Surrogate-model predictions

When the NdS(100) (Fm$\bar{3}$m)/NiB(010) (Cmcm) interface is calculated with surrogate r²SCAN+rVV10, the work of separation is 1.96 J/m².
When the IrO$_{2}$(110) (P4$_{2}$/mnm)/NbC(100) (Fm$\bar{3}$m) interface is calculated with surrogate r²SCAN+rVV10, the work of separation is 2.55 J/m².
When the YScO$_{3}$(100) (Pnma)/CdP$_{2}$(100) (Pna2$_{1}$) interface is calculated with surrogate r²SCAN+rVV10, the work of separation is 0.91 J/m².
When the TiB(001) (Pnma)/RbBr(100) (Fm$\bar{3}$m) interface is calculated with surrogate r²SCAN+rVV10 (remark: this method failed a lab check: work of separation), the work of separation is 0.66 J/m².
We ran surrogate r²SCAN+rVV10 on the Au(100) (Fm$\bar{3}$m)/NbN(100) (Fm$\bar{3}$m) interface and found that its work of separation is 1.92 J/m².
When the SrTl(110) (Pm$\bar{3}$m)/YCuO$_{2}$(11$\bar{2}$0) (P6$_{3}$/mmc) interface is calculated with surrogate r²SCAN+rVV10 (remark: this method failed a lab check: work of separation), the work of separation is 0.98 J/m².
When the ThTe(110) (Pm$\bar{3}$m)/IrO$_{2}$(100) (P4$_{2}$/mnm) interface is calculated with surrogate r²SCAN+rVV10, the work of separation is 4.37 J/m².
We ran surrogate r²SCAN+rVV10 on the TlBr(100) (Pm$\bar{3}$m)/BiI$_{3}$(01$\bar{1}$2) (R$\bar{3}$) interface and found that its work of separation is 0.23 J/m².
We ran surrogate r²SCAN+rVV10 on the SnTe(100) (Fm$\bar{3}$m)/ZnSb$_{2}$O$_{6}$(100) (P4$_{2}$/mnm) interface and found that its work of separation is 0.94 J/m².
When the PrHg(110) (Pm$\bar{3}$m)/Ba$_{2}$NF(10$\bar{1}$4) (R$\bar{3}$m) interface is calculated with surrogate r²SCAN+rVV10 (remark: this method failed a lab check: work of separation), the work of separation is 1.14 J/m².
We ran surrogate r²SCAN+rVV10 on a Ni(001)/ZrSi$_{2}$(001) (C49 type) stack (remark: this method has passed no lab check, and failed one on pairs that react) and found that its work of separation is 4.41 J/m².
When the Co$_{2}$MnGa(100) (Fm$\bar{3}$m)/Cr$_{5}$B$_{3}$(101) (I4/mcm) interface is calculated with surrogate r²SCAN+rVV10, the work of separation is 5.68 J/m².
When a Ba(110)/BeAl$_{2}$O$_{4}$(100) (olivine type) stack is calculated with surrogate r²SCAN+rVV10 (remark: this method failed a lab check: a work of adhesion's change between two substrates), the work of separation is 2.03 J/m².
When the Cu(111) (Fm$\bar{3}$m)/NaHF$_{2}$(01$\bar{1}$2) (R$\bar{3}$m) interface is calculated with surrogate r²SCAN+rVV10 (remark: this method failed a lab check: work of separation), the work of separation is 0.3 J/m².
We ran surrogate r²SCAN+rVV10 on the FeAl$_{3}$Si$_{2}$(001) (Pbcn)/BaZrO$_{3}$(110) (Pm$\bar{3}$m) interface (remark: this method failed a lab check: work of separation) and found that its work of separation is 1.53 J/m².
We ran surrogate r²SCAN+rVV10 on the Zn(0001) (P6$_{3}$/mmc)/ZrTe$_{5}$(021) (Cmcm) interface and found that its work of separation is 0.46 J/m².
When the MoSi$_{2}$(001) (I4/mmm)/LaP(100) (Fm$\bar{3}$m) interface is calculated with surrogate r²SCAN+rVV10 (remark: this method failed a lab check: work of separation), the work of separation is 1.54 J/m².
We ran surrogate r²SCAN+rVV10 on the YRh$_{2}$(111) (Fd$\bar{3}$m)/Al$_{4}$CO$_{4}$(110) (Cmc2$_{1}$) interface (remark: this method failed a lab check: work of separation) and found that its work of separation is 2 J/m².
When the TiSi$_{2}$(010) (Cmcm)/RuGe(110) (P2$_{1}$3) interface is calculated with surrogate r²SCAN+rVV10 (remark: this method failed a lab check: work of separation), the work of separation is 3.08 J/m².
When the TiGa$_{3}$(112) (I4/mmm)/Zr$_{2}$Si(101) (I4/mcm) interface is calculated with surrogate r²SCAN+rVV10, the work of separation is 3.17 J/m².
When the AgScSe$_{2}$(10$\bar{1}$0) (P$\bar{3}$m1)/BaBr$_{2}$(101) (Pnma) interface is calculated with surrogate r²SCAN+rVV10, the work of separation is 0.59 J/m².
When the Ho(0001) (P6$_{3}$/mmc)/Nb(110) (Im$\bar{3}$m) interface is calculated with surrogate r²SCAN+rVV10, the work of separation is 3.27 J/m².
When the CaBr$_{2}$(110) (Pnnm)/BN(0001) (P6$_{3}$/mmc) interface is calculated with surrogate r²SCAN+rVV10, the work of separation is 0.21 J/m².
When the MoO$_{2}$(101) (P4$_{2}$/mnm)/Sb$_{2}$TeSe$_{2}$(0001) (R3m) interface is calculated with surrogate r²SCAN+rVV10 (remark: this method failed a lab check: work of separation), the work of separation is 0.54 J/m².
We ran surrogate r²SCAN+rVV10 on the Ru(0001) (P6$_{3}$/mmc)/TiO$_{2}$(112) (I4$_{1}$/amd) interface (remark: this method failed a lab check: work of separation) and found that its work of separation is 1.19 J/m².
When the Ru(0001) (P6$_{3}$/mmc)/B$_{13}$C$_{2}$(0001) (R$\bar{3}$m) interface is calculated with surrogate r²SCAN+rVV10, the work of separation is 3.93 J/m².
We ran surrogate r²SCAN+rVV10 on the Ru$_{7}$B$_{3}$(0001) (P6$_{3}$mc)/Ag(111) (Fm$\bar{3}$m) interface and found that its work of separation is 3.01 J/m².
When the ScAl$_{3}$(111) (Pm$\bar{3}$m)/Ti$_{2}$AlN(0001) (P6$_{3}$/mmc) interface is calculated with surrogate r²SCAN+rVV10, the work of separation is 4.26 J/m².
We ran surrogate r²SCAN+rVV10 on P63/mmc Nb2AlC(0001) on I4mm BaSrTi2O6(100) [perovskite (110)] (remark: this method failed a lab check: work of separation) and found that its work of separation is 2.28 J/m².
We ran surrogate r²SCAN+rVV10 on Fm-3m ZrC(100) on P42/ncm AuBr(001) (remark: this method failed a lab check: work of separation) and found that its work of separation is 0.49 J/m².
We ran surrogate r²SCAN+rVV10 on Fm-3m Ag(111) on P4/mmm MnPd(001) and found that its work of separation is 2.46 J/m².
When a Sr(111)/NiGe(011) (MnP type) stack is calculated with surrogate r²SCAN+rVV10 (remark: this method has passed no lab check, and failed one on pairs that react), the work of separation is 2.04 J/m².